Q: What does ML-r2SCAN+rVV10 shifted to the HSE06 gap give for Br3 Cl3 I1 Nb3 S1 (P3m1)?
A: The refractive index at long wavelengths is 2.59.